compound, symmetry, system, functional, remark, result
PbZr0.5Hf0.5O3/Sr0.5Pb0.5SnO3 heterojunction (substrate: LaLuO3(001)), -, -, an ML model of a dielectric-dependent hybrid+SOC, this method failed a lab check, ΔEv (PbZr0.5Hf0.5O3 relative to Sr0.5Pb0.5SnO3) 0.36 eV
C13H18N2O3Sn, P-1, -, ML-r2SCAN+rVV10, -, estimated energy gap 2.95 eV
In0.25Ga0.75P0.3125Sb0.6875/AlAs0.125Sb0.875 on GaSb(001), -, -, ML-HSE06+SOC, this method failed a lab check, ΔEc (AlAs0.125Sb0.875 relative to In0.25Ga0.75P0.3125Sb0.6875) 0.70 eV
monolayer α-In2Se3 (octahedral In down) on IrO2(110), -, -, ML-r2SCAN+rVV10 with HSE06 band edges, this method failed a lab check, Schottky barrier Φn 0.13 eV
Bi2CsSe9TeU, C2/m, -, ML-r2SCAN+rVV10, -, shear modulus 10.5 GPa
Al(111)/ScN(001) interface, -, -, ML-r2SCAN+rVV10 with HSE06 band edges, -, Schottky barrier Φn -0.43 eV
BaKO7Si2Y, P2_1/c, tungsten-on-yttrium substitution, ML-r2SCAN with HSE06 band edges, further charges may be stable, donor level (+/0) above Ev 4.30 eV
Ge32Sb11Te57 glass (at.%), -, -, ML-r2SCAN+D3, a learned potential made the glass, energy of formation 0.03 eV/atom